{"formula": "Fm-3m MnS(100) on P63mc ZnO(11-20)", "xc": "ML-r²SCAN+rVV10", "remark": "this method failed a lab check", "work of separation [J/m2]": 1.69}
{"formula": "tetragonal PrOBr (001) deposited on cubic InSb (110)", "xc": "ML-r²SCAN+rVV10", "remark": "this method failed a lab check", "work of separation [J/m2]": 0.18}
{"formula": "Fm-3m LaMg3(100) on P2/c MgWO4(11-1)", "xc": "ML-r²SCAN+rVV10", "remark": "this method failed a lab check", "work of separation [J/m2]": 1.64}
{"formula": "hexagonal Zr3Al3C5 (0001) deposited on tetragonal Sr3Ti2O7 (001)", "xc": "ML-r²SCAN+rVV10", "remark": "this method failed a lab check", "work of separation [J/m2]": 1.51}
{"formula": "P-3m1 Ni2In3(01-11) on P63/mmc BN(0001)", "xc": "ML-r²SCAN+rVV10", "remark": "this method failed a lab check", "work of separation [J/m2]": 0.36}
{"formula": "hexagonal Pd2Si (0001) deposited on rhombohedral Bi (0001)", "xc": "ML-r²SCAN+rVV10", "remark": "this method failed a lab check", "work of separation [J/m2]": 1.29}
{"formula": "cubic YPt3 (111) deposited on tetragonal MoSi2 (101)", "xc": "ML-r²SCAN+rVV10", "remark": "this method failed a lab check", "work of separation [J/m2]": 3.78}
{"formula": "rutile RuO2 (100) deposited on trigonal HfSe2 (0001)", "xc": "ML-r²SCAN+rVV10", "remark": "this method failed a lab check", "work of separation [J/m2]": 0.31}
{"formula": "Pm-3m ScAl3(111) on P63/mmc WSe2(0001)", "xc": "ML-r²SCAN+rVV10", "remark": "this method failed a lab check", "work of separation [J/m2]": 0.45}
{"formula": "L12 VIr3 (110) deposited on rhombohedral MoS2 (0001)", "xc": "ML-r²SCAN+rVV10", "remark": "this method failed a lab check", "work of separation [J/m2]": 1.81}
{"formula": "hexagonal TlInS2 (0001) deposited on B1 KI (100)", "xc": "ML-r²SCAN+rVV10", "remark": "this method failed a lab check", "work of separation [J/m2]": 0.18}
{"formula": "cubic BaZrO3 (100) deposited on cubic CaSe (100)", "xc": "ML-r²SCAN+rVV10", "remark": "this method failed a lab check", "work of separation [J/m2]": 1.20}
{"formula": "hexagonal CaP (10-10) deposited on rhombohedral MgTiO3 (0001)", "xc": "ML-r²SCAN+rVV10", "remark": "this method failed a lab check", "work of separation [J/m2]": 1.58}
{"formula": "NaCl-type NdS (100) deposited on tetragonal Ca4As2O (101)", "xc": "ML-r²SCAN+rVV10", "remark": "this method failed a lab check", "work of separation [J/m2]": 0.82}
{"formula": "monoclinic Mg3P2O8 (011) deposited on monoclinic Lu2SiO5 (10-1)", "xc": "ML-r²SCAN+rVV10", "remark": "this method failed a lab check", "work of separation [J/m2]": 1.16}
{"formula": "WC-type MoP (10-10) deposited on bcc Cs (110), lattice match 3", "xc": "ML-r²SCAN+rVV10", "remark": "this method failed a lab check", "work of separation [J/m2]": 1.10}